Rough figures, taken from calculations and perturbed at random.

For a system consisting of O_As at the Al$_{0.25}$Ga$_{0.75}$As/GaAs(001) interface (0.78×10¹⁴ per cm²), the approximate DFT-r2SCAN bulk-to-interface segregation energy ΔE$_{seg}$ (GaAs bulk reference) is about -0.6 eV.
If you need the pairing energy (($\mathrm{Ga_{Ge}}$-$\mathrm{Ga_{Ge}}$) (q = -2) formed from $\mathrm{Ga_{Ge}}$ (q = -1) + $\mathrm{Ga_{Ge}}$ (q = -1), positive if bound) for a Ga–Ga defect pair ($\mathrm{Ga_{Ge}}$–$\mathrm{Ga_{Ge}}$) in rutile GeO$_{2}$, approximate DFT-HSE06 gives -0.27 eV.
Entry for a Mg–Mg defect pair ($\mathrm{Mg_{In}}$–$\mathrm{Mg_{In}}$) in bixbyite In$_{2}$O$_{3}$: approximate PBE0 transition level (-2/0) above E$_{v}$ = 1.9 eV.
At the approximate DFT-HSE06 level, the migration barrier along [0 0 1] for interstitial Ru ($\mathrm{Ru_{i}}$) diffusion in corundum Al$_{2}$O$_{3}$ (+2 charge state) (remark: At the highest saddle the closed shell isn't the lowest electronic state) is about 5.0 eV.
Next is tetragonal Ta$_{5}$Si$_{3}$(211) on top of tetragonal La$_{2}$BiO$_{2}$(101), where approximate r2SCAN+rVV10 puts the W$_{sep}$ at about 2.07 J/m2.
With the approximate HSE06 + SOC functional, the change in electron Schottky barrier height for the S dopant in a void of the amorphous Ti$_{0.50}$(Si,Ge)0.50 contact layer on Si$_{0.5}$Ge$_{0.5}$ (wide sample 3, site 1, coordinated by 1 Ti, 3 Ge and 3 Si) works out to -0.04 eV.
Note that the approximate HSE06 + SOC CBO (second layer − the first layer) for the Al$_{0.6875}$Ga$_{0.3125}$As$_{0.125}$P$_{0.875}$–In$_{0.0625}$Al$_{0.9375}$P heterointerface, strained to In$_{0.0625}$Al$_{0.9375}$P (001) is about -0.1 eV.
The approximate DFT-HSE06 number for the double acceptor level (-2/-1) below E$_{c}$ of a vacancy–Ag defect pair ($\mathrm{V_{Zn}}$–$\mathrm{Ag_{Zn}}$) in wurtzite ZnO (P6$_{3}$mc, hexagonal) is 1.7 eV.
Modelling a Si–Al defect pair ($\mathrm{Si_{N}}$–$\mathrm{Al_{Si}}$) in beta-Si$_{3}$N$_{4}$ with approximate DFT-r2SCAN, one finds that the pairing energy (($\mathrm{Al_{Si}}$-$\mathrm{Si_{N}}$) (q = -2) formed from $\mathrm{Al_{Si}}$ (q = -1) + $\mathrm{Si_{N}}$ (q = -1), positive if bound) is -0.96 eV.
Method: approximate DFT-r2SCAN; property: energy of an interstitial in Si$_{0.5}$Ge$_{0.5}$ away from the interface, relative to the main interface site; structure: interstitial fluorine at the interface of Si$_{0.5}$Ge$_{0.5}$ grown on (111)-oriented silicon (1.95×10¹⁴ per cm²) (remark: the alloy is an ordered stand-in); value: about -0.02 eV.
